Values estimated by a neural network for materials that may not exist

With ML-r2SCAN, we obtain for crystalline Ba3Pt on top of amorphous ZrO2 (remark: a learned potential made the glass) an unrelaxed work of adhesion of 2.72 J m-2.
Calculations on LaHS (11-22) (No. 187) with ML-r2SCAN yield an ionization energy of 4.86 eV.
Calculations on monolayer GaSe on Ni(100) with ML-r2SCAN+rVV10 with HSE06 band edges (remark: this method failed a lab check) yield an E_c − E_F at the interface of 0.94 eV.
With an ML model of the study of adsorption in HSE06+D4 (starting from r2SCAN's structures), we obtain for the (0001) surface of Fe6BeGa (P-6m2) a HSE06+D4 adsorption energy of chlorine of -1.76 eV.
With ML-r2SCAN+D4, we obtain for neutral V(O) in Bi4GeO7 (No. 164) (O-rich) a ΔE_f of 2.71 eV.
Calculations on TaInSi3O7 (1 1 0) (No. 3) with ML-r2SCAN yield a surface energy γ of 0.78 J m-2.
With ML-r2SCAN, we obtain for Sr3MnFe2Pd7 (P4mm) a ΔH_f of -0.39 eV per atom.
With ML-r2SCAN+rVV10, we obtain for La2Ir2Sn (No. 4) a ΔH_f of -0.84 eV per atom.
With an ML model of the study of adsorption in HSE06+D4 (starting from r2SCAN's structures), we obtain for Am3Ti3V3O14 (1 1 1) (No. 12) a HSE06+D4 adsorption energy of sulfur of -1.51 eV.
Calculations on BaLa2NbTcO10 (No. 2) with ML-GW (G0W0@r2SCAN) yield a predicted electronic band gap of 3.66 eV.
Calculations on tetragonal NbPd3(001) deposited on orthorhombic Ir2Si(100), lattice match 2 with ML-r2SCAN+rVV10 (remark: this method failed a lab check) yield a work of separation per unit area of 5.27 J m-2.
Calculations on Ag2HfSiO5 (No. 19) with ML-r2SCAN+rVV10, without spin-orbit coupling, over all directions yield an electron effective mass of 0.52 m_e.
Calculations on orthorhombic Y3GaO6(110) contacted by cubic LaSn3(110) with ML-r2SCAN+rVV10 with HSE06 band edges (remark: this method failed a lab check) yield an E_c − E_F at the interface of 1.38 eV.
Calculations on the (111) surface of Ba2CaSbO6 (P21/c) with ML-r2SCAN yield a work function of 5.70 eV.
Calculations on the (010) surface of NaZnPO4·H2O (Pna21) with ML-r2SCAN+rVV10 yield a surface energy γ of 0.58 J m-2.
With ML-r2SCAN+rVV10, we obtain for glassy silicon boron oxynitride (B/(Si+B) = 0.17, N/(N+O) = 0.42) (remark: a learned potential made the glass) a formation energy of -2.00 eV per atom.